Learned estimates of DFT results for real and hypothetical materials (not calculations)

* Pnma LaYO3(001) on Fm-3m PoO2(111): ML-r²SCAN+rVV10 (remark: this method failed a lab check) work per unit area to separate the interface into two free surfaces 1.68 J/m2
* TaVInTe6 (P-3): ML-r²SCAN+rVV10 estimated band-gap energy 0.00 eV
* tetragonal ordered Mg₀.₅Zn₂.₅Ir (No. 123): ML-r2SCAN modulus of rigidity 58 GPa
* glassy (Al₂O₃)₀.₂₈₂(SrO)₀.₃₈₅(SiO₂)₀.₃₃₃: ML-HSE06 (remark: a learned potential made the glass) estimated band gap (tail states included) 5.22 eV